Machine-learning estimates, not calculations

Compound  Method  Remark  Interfacial work of separation [J m-2]
LaYO₃ (100) covered by BaSnO₃ (100)  ML-estimated r2SCAN+rVV10  -  1.7
Au (100) covered by WSi₂ (001)  ML-estimated r2SCAN+rVV10  -  2.9
Fe (110) on LaInO₃ (010) (orthorhombic perovskite structure)  ML-estimated r2SCAN+rVV10  this method failed a lab check: a work of adhesion's change between two substrates  2.44
P4/mmm CoPt(100) on P63/mcm Zr5Si3(10-11)  ML-estimated r2SCAN+rVV10  -  4.41
WC (112̄0) covered by Ti₃Ge (101)  ML-estimated r2SCAN+rVV10  -  4.88
Mg₃Nb₆O₁₁ (112̄0) covered by Nb₃Au (110)  ML-estimated r2SCAN+rVV10  this method failed a lab check: work of separation  3.07
Li (111) covered by Ti₂O (0001)  ML-estimated r2SCAN+rVV10  -  3.32
Fm-3m RbCl(100) on P213 RuSi(100)  ML-estimated r2SCAN+rVV10  -  0.76
HoRh (111) covered by MnPt (110)  ML-estimated r2SCAN+rVV10  -  3.45
Cu (111) on TaC (001) (rock salt structure)  ML-estimated r2SCAN+rVV10  this method has passed no lab check, and failed one on pairs that react  2.5
Ta₂C (0001) covered by Zr₅Si₃ (0001)  ML-estimated r2SCAN+rVV10  -  4.49
AlF₃ (011̄2) covered by TaN (101̄0) (P6̄2m)  ML-estimated r2SCAN+rVV10  this method failed a lab check: work of separation  1.43
R32 Ni3Se2(11-20) on Pa-3 PdAs2(110)  ML-estimated r2SCAN+rVV10  -  2.61
Rb₂PbCl₆ (111) covered by β-W (111)  ML-estimated r2SCAN+rVV10  this method failed a lab check: work of separation  2.82
LuTaO₄ (010) covered by WSe₂ (0001)  ML-estimated r2SCAN+rVV10  -  0.28
PdP₂O₆ (010) covered by PdAs₂ (110)  ML-estimated r2SCAN+rVV10  this method failed a lab check: work of separation  0.64
Pm-3m HfRu(111) on P63/mmc Ti2AlC(0001)  ML-estimated r2SCAN+rVV10  -  4.62
P4/mmm FePt(101) on P6/mmm LaGa2(0001)  ML-estimated r2SCAN+rVV10  -  2.99
CaS (100) covered by HfRu (111)  ML-estimated r2SCAN+rVV10  this method failed a lab check: work of separation  1.67
Tm (0001) covered by TiSi (110)  ML-estimated r2SCAN+rVV10  -  2.98
Pnma CoB(001) on F-43m SiC(111)B  ML-estimated r2SCAN+rVV10  this method failed a lab check: work of separation  4.55
BeSiN₂ (010) covered by PdCu₃ (110)  ML-estimated r2SCAN+rVV10  this method failed a lab check: work of separation  2.1
MnIr (112) covered by Ir (110)  ML-estimated r2SCAN+rVV10  -  6.26
Co₂MnSi (111) covered by WN (0001)  ML-estimated r2SCAN+rVV10  -  5.79